Estimated by a model fitted to DFT

When P63/mcm Ti5Si3(10-10) on R3m GeTe(11-20) is calculated with surrogate r2SCAN+rVV10 (remark: this method failed a lab check: work of separation), the work of separation is 2.58 J m-2.
When an orthorhombic CrB(010)/hexagonal CdS(101̄0) junction is calculated with surrogate r2SCAN+rVV10 (remark: this method failed a lab check: work of separation), the work of separation is 1.68 J m-2.
We ran surrogate r2SCAN+rVV10 on a fcc Pd(110)/tetragonal CuAl₂(211) junction and found that its work of separation is 4.69 J m-2.
We ran surrogate r2SCAN+rVV10 on a tetragonal InGaAs₂(100) [zincblende (110)]/cubic CsAu(110) junction and found that its work of separation is 0.66 J m-2.
We ran surrogate r2SCAN+rVV10 on a monoclinic Y₂Si₂O₇(110)/rhombohedral MgAl₂Se₄(0001) junction and found that its work of separation is 0.35 J m-2.
We ran surrogate r2SCAN+rVV10 on a trigonal Ti₂O(0001)/zinc-blende AlSb(111)B junction (remark: this method failed a lab check: work of separation) and found that its work of separation is 2.97 J m-2.
We ran surrogate r2SCAN+rVV10 on a rhombohedral Ni₃C(011̄2)/tetragonal TiGa₃(101) junction and found that its work of separation is 4.11 J m-2.
We ran surrogate r2SCAN+rVV10 on Fm-3m LaS(100) on P6/mmm ThNi2(0001) and found that its work of separation is 2.16 J m-2.
We ran surrogate r2SCAN+rVV10 on a cubic TiN(100)/fcc Th(111) junction and found that its work of separation is 2.16 J m-2.
When a cubic PrB₆(111)/cubic HoTe(100) junction is calculated with surrogate r2SCAN+rVV10, the work of separation is 1.15 J m-2.
We ran surrogate r2SCAN+rVV10 on an orthorhombic NiSi(001)/D022 NbGa₃(001) junction and found that its work of separation is 2.94 J m-2.
When an α-MoGe₂(100)/hexagonal InN(101̄0) junction is calculated with surrogate r2SCAN+rVV10 (remark: this method failed a lab check: work of separation), the work of separation is 1.97 J m-2.
When CuPd(110)/SrMoO₃(110) (cubic perovskite type) is calculated with surrogate r2SCAN+rVV10 (remark: this method has passed no lab check, and failed one on pairs that react), the work of separation is 1.67 J m-2.
We ran surrogate r2SCAN+rVV10 on a tetragonal MnAl(001)/cubic LuMg(111) junction and found that its work of separation is 3.01 J m-2.
When a bcc V(110)/tetragonal La₂O₂Te(101) junction is calculated with surrogate r2SCAN+rVV10 (remark: this method failed a lab check: work of separation), the work of separation is 1.3 J m-2.
We ran surrogate r2SCAN+rVV10 on Pm-3n Mo3Si(110) on P4/mbm Nb3Si2(100) and found that its work of separation is 4.81 J m-2.
We ran surrogate r2SCAN+rVV10 on a half-Heusler YNiSb(110)/rhombohedral KLaO₂(0001) junction and found that its work of separation is 0.5 J m-2.
We ran surrogate r2SCAN+rVV10 on La(001)/LaB₆(111) (calcium hexaboride type) (remark: this method has passed no lab check, and failed one on pairs that react) and found that its work of separation is 2.01 J m-2.
When a tetragonal CuInS₂(101)/orthorhombic KAuO₂(011) junction is calculated with surrogate r2SCAN+rVV10, the work of separation is 0.46 J m-2.
We ran surrogate r2SCAN+rVV10 on P4/mmm PdHg(110) on P63/mcm Ti5Si3(10-11) and found that its work of separation is 2.87 J m-2.
When an orthorhombic HfSi(110)/fcc Pt(110) junction is calculated with surrogate r2SCAN+rVV10, the work of separation is 5.18 J m-2.
When a delafossite PtCoO₂(0001)/cubic ZrMo₂(110) junction is calculated with surrogate r2SCAN+rVV10, the work of separation is 6.79 J m-2.
When Pm-3m YZn(111) on Im-3m W(111) is calculated with surrogate r2SCAN+rVV10, the work of separation is 3.64 J m-2.
We ran surrogate r2SCAN+rVV10 on a hexagonal Hf₅Al₃N(101̄0)/orthorhombic ZrGeTe₄(010) junction (remark: this method failed a lab check: work of separation) and found that its work of separation is 1.14 J m-2.
When a hexagonal NbN(101̄0)/cubic ZnGa₂O₄(100) junction is calculated with surrogate r2SCAN+rVV10 (remark: this method failed a lab check: work of separation), the work of separation is 1.54 J m-2.
We ran surrogate r2SCAN+rVV10 on I4/m Ti5Te4(110) on Cmcm CaTi2O4(001) and found that its work of separation is 0.9 J m-2.
We ran surrogate r2SCAN+rVV10 on F-43m BeTe(110) on Pnma SrGd2O4(001) and found that its work of separation is 0.79 J m-2.
When a triclinic HfZrO₄(110) [baddeleyite (110)]/orthorhombic BaSiO₃(001) junction is calculated with surrogate r2SCAN+rVV10, the work of separation is 1.34 J m-2.
We ran surrogate r2SCAN+rVV10 on Sr(111) on Ti-ended PbTiO3(100) (tetragonal perovskite structure) (remark: this method failed a lab check: a work of adhesion's change between two substrates) and found that its work of separation is 2.31 J m-2.
When F-43m CdSe(110) on P-4m2 CdZnTe2(112) [zincblende (110)] is calculated with surrogate r2SCAN+rVV10, the work of separation is 0.89 J m-2.
We ran surrogate r2SCAN+rVV10 on a kesterite Cu₂ZnSnS₄(001)/tetragonal XeIF₇(001) junction and found that its work of separation is 0.41 J m-2.
We ran surrogate r2SCAN+rVV10 on an orthorhombic PtGe₂(010)/cubic VN(100) junction and found that its work of separation is 1.63 J m-2.